Surrogate-model predictions for materials that may not exist (not simulated directly).

With ML-r2SCAN, we obtain for triclinic Fe4O7 [P-1] (remark: without LO-TO splitting) a highest zone-center phonon frequency of 698 cm⁻¹.

Calculations on hexagonal cadmium sulfide (10-10) with a lead fluoride (111) overlayer with ML-r²SCAN+rVV10 (remark: this method failed a lab check) yield a work of separation of 0.56 J/m².

Calculations on tetragonal PdBa2H4 [I4/mmm] with ML-r²SCAN+rVV10 yield a bulk modulus of 38.6 GPa.

With ML-r²SCAN with HSE06 band edges, we obtain for P-site Se in rhombohedral SnCu4P10 [R3m] (remark: further charges may be stable) a transition level above valence band (+1/0) of 1.00 eV.

Calculations on triclinic CdZn2B2O6 [P1] (temperature: 300) with ML-r2SCAN yield a mean lattice thermal conductivity with one isotope of each element at 300 K by the Boltzmann equation in r2SCAN of 3.9 W/(m K).

Calculations on Fm-3m HfB12(111) on Pnma Li3PO4(100) with ML-r²SCAN+rVV10 with HSE06 band edges (remark: this method failed a lab check) yield an electron barrier of 3.50 eV.

With ML-r2SCAN, we obtain for orthorhombic InCd2PN4 [Pmn2_1] (T/K = 300) an isotopically pure lattice thermal conductivity of 15.0 W/(m K).

Calculations on monolayer BiOBr on Bi(0001) with ML-r²SCAN+rVV10 with HSE06 band edges (remark: this method failed a lab check) yield an electron barrier of -0.30 eV.

Calculations on a palladium (001)/antimony trioxide (100) stack with ML-r²SCAN+rVV10 (remark: this method failed a lab check) yield a work of separation of 1.02 J/m².

With ML-r2SCAN, we obtain for the hafnium silicate/crystalline tantalum carbide interface, interfacial oxygen 7 nm⁻² (remark: a learned potential made the glass; this method failed a lab check) an effective work function of 4.39 eV.

Calculations on AlSb/In0.4375Al0.5625Sb on InAs0.8125Sb0.1875(001) with ML-HSE06+SOC (remark: this method failed a lab check) yield an electron barrier from the first layer into the second of -0.04 eV.

Calculations on the Ta5Ge3 (110)/scandium disilicate (010) contact with ML-r²SCAN+rVV10 with HSE06 band edges (remark: this method failed a lab check) yield an electron barrier of 1.67 eV.

With ML-HSE06, we obtain for a P monovacancy in cubic AlMg3Li3P4 [F-43m] (remark: further charges may be stable) a transition level above valence band (+1/0) of 1.94 eV.

With ML-r²SCAN+rVV10 with HSE06 band edges, we obtain for the magnesium (0001)/boron subarsenide (10-11) contact (remark: this method failed a lab check) an electron barrier of 1.33 eV.

Calculations on germanium yttrium oxide glass (Y/(Ge+Y) = 0.29) with ML-r²SCAN+rVV10 (remark: a learned potential made the glass) yield a Young's modulus of 79 GPa.

Calculations on the (100) surface of In4Sb5Rh6O30 [P21/m] with ML-PBEsol yield a work function of 6.50 eV.